Surrogate-model predictions

Ca(001) on a Zr-ended SrZrO3(010) (orthorhombic perovskite type) substrate was studied in ML-r²SCAN+rVV10 (remark: this method failed a lab check: a work of adhesion's change between two substrates), where its work of separation equals 1.11 J/m².